ML estimates for possibly hypothetical materials (not calculations)

With ML-HSE06 hybrid DFT, we obtain for the (105) surface of K2OsO2Cl4 [I4/mmm] (from the bulk band edges) a VBM depth below vacuum of 7.07 eV.
With ML-HSE06 hybrid DFT, we obtain for the (012) surface of Pt2PbS5 [P21/c] (from the bulk band edges) a VBM depth below vacuum of 5.99 eV.
Calculations on SrZrN$_{2}$(100) surface [#33] (from the bulk band edges) with ML-HSE06 hybrid DFT yield a VBM depth below vacuum of 3.36 eV.
With ML-HSE06 hybrid DFT, we obtain for the (010) surface of HgZn2S3 [Cc] (from the bulk band edges) a VBM depth below vacuum of 6.50 eV.
Calculations on the (010) surface of RuO(SeO4) [C2/c] (from the bulk band edges) with ML-r2SCAN meta-GGA yield a VBM depth below vacuum of 7.03 eV.
Calculations on ZnUO$_{4}$(001) surface [#2] (from the bulk band edges) with ML-HSE06 hybrid DFT yield a VBM depth below vacuum of 7.92 eV.
With ML-r2SCAN meta-GGA, we obtain for FeO$_{2}$(110) surface [#205] (from the bulk band edges) a VBM depth below vacuum of 6.83 eV.
With ML-HSE06 hybrid DFT, we obtain for Sn$_{8}$S$_{7}$Se(11$\bar{2}$0) surface [#160] (from the bulk band edges) a VBM depth below vacuum of 4.94 eV.
Calculations on MgBiO$_{2}$Br(010) surface [#63] (from the bulk band edges) with ML-r2SCAN meta-GGA yield a VBM depth below vacuum of 6.89 eV.
Calculations on RbBa$_{4}$Sb$_{3}$O(101) surface [#140] (from the bulk band edges) with ML-r2SCAN+rVV10 yield a VBM depth below vacuum of 2.79 eV.
Calculations on TaVO$_{4}$(010) surface [#12] (from the bulk band edges) with ML-HSE06 hybrid DFT yield a VBM depth below vacuum of 6.11 eV.
With ML-r2SCAN+rVV10, we obtain for CePS$_{4}$(11$\bar{1}$) surface [#12] (from the bulk band edges) a VBM depth below vacuum of 5.60 eV.
Calculations on LuGaO$_{3}$(012) surface [#54] (from the bulk band edges) with ML-r2SCAN meta-GGA yield a VBM depth below vacuum of 7.00 eV.
With ML-HSE06 hybrid DFT, we obtain for SrAl$_{2}$Ge$_{2}$O$_{8}$(11$\bar{1}$) surface [#15] (from the bulk band edges) a VBM depth below vacuum of 8.38 eV.
Calculations on SnMoO$_{4}$(20$\bar{1}$) surface [#12] (from the bulk band edges) with ML-HSE06 hybrid DFT yield a VBM depth below vacuum of 6.67 eV.
With ML-HSE06 hybrid DFT, we obtain for Ca$_{2}$AsF(111) surface [#21] (from the bulk band edges) a VBM depth below vacuum of 3.74 eV.
With ML-HSE06 hybrid DFT, we obtain for Rb$_{6}$O$_{2}$Se(11$\bar{2}$0) surface [#157] (from the bulk band edges) a VBM depth below vacuum of 2.42 eV.
With ML-HSE06 hybrid DFT, we obtain for AlP(10$\bar{1}$0) surface [#186] (from the bulk band edges) a VBM depth below vacuum of 6.12 eV.
With ML-r2SCAN meta-GGA, we obtain for MgO(11$\bar{2}$0) surface [#186] (from the bulk band edges) a VBM depth below vacuum of 5.97 eV.
Calculations on Sc$_{4}$TaAl$_{3}$OsO$_{15}$(001) surface [#14] (from the bulk band edges) with ML-r2SCAN meta-GGA yield a VBM depth below vacuum of 4.99 eV.
With ML-r2SCAN meta-GGA, we obtain for Lu$_{2}$MoO$_{6}$(001) surface [#13] (from the bulk band edges) a VBM depth below vacuum of 6.97 eV.
With ML-r2SCAN+rVV10, we obtain for ZnBi$_{2}$O$_{4}$(20$\bar{1}$) surface [#12] (from the bulk band edges) a VBM depth below vacuum of 5.40 eV.
Calculations on the (011) surface of Ge(SO3)2 [P21/c] (from the bulk band edges) with ML-r2SCAN meta-GGA yield a VBM depth below vacuum of 8.68 eV.
With ML-HSE06 hybrid DFT, we obtain for Cs$_{6}$BSb$_{3}$(101) surface [#11] (from the bulk band edges) a VBM depth below vacuum of 2.26 eV.
Calculations on La$_{2}$ScNb$_{3}$O$_{12}$(001) surface [#12] (from the bulk band edges) with ML-r2SCAN meta-GGA yield a VBM depth below vacuum of 6.59 eV.
With ML-HSE06 hybrid DFT, we obtain for Sc$_{2}$S$_{3}$(100) surface [#62] (from the bulk band edges) a VBM depth below vacuum of 6.52 eV.
With ML-HSE06 hybrid DFT, we obtain for the (100) surface of CdZnAl4O8 [F-43m] (from the bulk band edges) a VBM depth below vacuum of 6.94 eV.
Calculations on Ca$_{2}$GeIn$_{2}$O$_{7}$(100) surface [#113] (from the bulk band edges) with ML-HSE06 hybrid DFT yield a VBM depth below vacuum of 7.48 eV.
With ML-r2SCAN meta-GGA, we obtain for Ca$_{4}$Al$_{6}$O$_{13}$(100) surface [#217] (from the bulk band edges) a VBM depth below vacuum of 5.76 eV.
With ML-r2SCAN meta-GGA, we obtain for BeNb$_{2}$N$_{4}$(101) surface [#85] (from the bulk band edges) a VBM depth below vacuum of 6.00 eV.
With ML-r2SCAN meta-GGA, we obtain for the (001) surface of Na2Li3Al3Co2S10 [P-1] (from the bulk band edges) a VBM depth below vacuum of 5.19 eV.
Calculations on ZnCrO$_{4}$(101) surface [#12] (from the bulk band edges) with ML-HSE06 hybrid DFT yield a VBM depth below vacuum of 8.54 eV.